Properties predicted by machine learning for materials that may not exist (not first-principles results):

trigonal HfSe2(0001)/monoclinic ZrMo2O8(20-1) interface, lattice match 2
functional: ML-r²SCAN+rVV10 with HSE06 band edges
VBM of HfSe2 relative to ZrMo2O8: 3.25 eV

NbSbO4 [#33], chromium-for-antimony substitution (CrSb), at the defect's most favorable μ limit
functional: ML-r²SCAN with HSE06 band edges
remark: further charges may be stable
formation energy for EF in the middle of the band gap: 1.38 eV